Task: estimate the ML-r2SCAN+rVV10 result for a neutral vacancy on the Bi sublattice in Li₇BiSe₂ [I4/mmm, tetragonal] (Bi-rich).
Answer: formation energy 3.28 eV

Task: estimate the ML-r2SCAN+rVV10 result for a neutral vacancy on the In sublattice in Ba₂SmInTe₅ [Cmc2₁, orthorhombic] (In-rich).
Answer: formation energy 2.89 eV

Q: What does ML-DFT-r2SCAN give for a neutral vacancy on the Se sublattice in GeSeS [Pnna, orthorhombic] (Se-rich)?
A: The formation energy is 1.56 eV.

Task: estimate the ML-r2SCAN+rVV10 result for a neutral vacancy on the P sublattice in CaP₂ [Pna2₁, orthorhombic] (P-rich).
Answer: formation energy 1.58 eV

Task: estimate the ML-DFT-r2SCAN result for a neutral vacancy on the N sublattice in C₁₃H₁₀BrN₃ [P2₁, monoclinic] (N-rich).
Answer: formation energy 1.03 eV

Task: estimate the ML-DFT-r2SCAN result for a neutral vacancy on the Tm sublattice in Tm₂ZrMoP₂C₂ [P3m1, trigonal] (Tm-rich).
Answer: formation energy 5.48 eV

Task: estimate the ML-r2SCAN+rVV10 result for a neutral vacancy on the Te sublattice in Ba₂Te₃ [P-1, triclinic] (Te-rich).
Answer: formation energy 0.74 eV

Q: What does ML-DFT-r2SCAN give for a neutral vacancy on the Ga sublattice in ordered Ga₀.₂Al₀.₈ [P-3m1, trigonal] (Ga-rich)?
A: The formation energy is 0.26 eV.

Task: estimate the ML-DFT-r2SCAN result for a neutral vacancy on the Sr sublattice in SrMgPd [P-62m, hexagonal] (Sr-rich).
Answer: formation energy 2.01 eV

Q: What does ML-DFT-r2SCAN give for a neutral vacancy on the O sublattice in palladium dioxide [P-3m1, trigonal] (O-rich)?
A: The formation energy is 1.73 eV.

Q: What does ML-r2SCAN+rVV10 give for a neutral vacancy on the S sublattice in KLu₅S₈ [C2/m, monoclinic] (S-rich)?
A: The formation energy is 4.87 eV.

Task: estimate the ML-DFT-r2SCAN result for a neutral vacancy on the O sublattice in Ba₂MgZr₂O₇ [P-42₁m, tetragonal] (O-rich).
Answer: formation energy 6.53 eV

Task: estimate the ML-DFT-r2SCAN result for a neutral O vacancy in Y2Si2O7 [P21/m] (O-rich).
Answer: formation energy 5.96 eV

Q: What does ML-DFT-r2SCAN give for a neutral vacancy on the In sublattice in YV₂In [Fm-3m, cubic] (In-rich)?
A: The formation energy is 2.94 eV.

Q: What does ML-DFT-r2SCAN give for a neutral vacancy on the Zn sublattice in HfPtZn [Cmcm, orthorhombic] (Zn-rich)?
A: The formation energy is 1.46 eV.

Q: What does ML-DFT-r2SCAN give for a neutral Cu vacancy in Fe4Co3Cu7 [Fm-3m] (Cu-rich)?
A: The formation energy is 1.16 eV.